Surrogate-model predictions

compound & space group & system & theory & remark & result \\
\hline
hafnium silicate & I4₁/amd & migration of the titanium interstitial, zircon-type, +3 charge state & ML-r²SCAN & - & migration barrier 0.64 eV \\
4H-SiC & P63mc & Ag on Si's site next to C on Si's site & ML-HSE06 & - & binding energy Eb (positive = bound) for Ag_Si³⁻ + C_Si⁰ ⇌ (Ag_Si-C_Si)³⁻ 0.26 eV \\
ZB gallium arsenide & - & (Ti_Ga–Liᵢ) defect complex & ML-predicted HSE06 & - & binding energy Eb (positive = bound) for neutral pair from neutral constituents 0.05 eV \\
α-alumina & - & (La_Al–Re_Al) defect complex & estimated HSE06 & - & binding energy Eb (positive = bound) for EF at the VBM -0.78 eV \\
α-quartz SiO2 & P3221 & B on Si's site next to Sb on Si's site & ML-estimated HSE06 & - & binding energy Eb (positive = bound) for neutral pair from neutral constituents 4.4 eV \\
boron nitride & P6₃/mmc & migration of the cobalt interstitial, hexagonal, neutral & ML-predicted HSE06 & - & migration barrier 0.15 eV \\
carbon & Fd3̄m & migration of the iodine interstitial, diamond-cubic, +1 charge state & estimated HSE06 & - & migration barrier 6.12 eV \\
hafnium oxide & Pca2₁ & (As_Hf–V_O) defect complex & ML-HSE06 & - & binding energy Eb (positive = bound) for neutral pair from neutral constituents 2.24 eV \\
cubic zinc sulfide & - & (Al_Zn–Ni_Zn) defect complex & ML-HSE06 & - & binding energy Eb (positive = bound) for Al_Zn⁺ + Ni_Zn⁻ ⇌ (Al_Zn-Ni_Zn)⁰ 0.44 eV \\
diamond cubic Si & Fd-3m & Zn on Si's site next to interstitial Mn & ML-estimated HSE06 & - & binding energy Eb (positive = bound) for Zn_Si²⁻ + Mnᵢ⁺ ⇌ (Zn_Si-Mnᵢ)⁻ 1.5 eV \\
wurtzite ZnO & P63mc & interstitial H next to interstitial Zn & estimated HSE06 & shallow levels aren't counted & trap level Et − Ev (3+/+) 2.21 eV \\
alpha-gallium nitride & - & (V_N–V_N) defect complex & surrogate HSE06 & - & binding energy Eb (positive = bound) for EF at the CBM 1.05 eV \\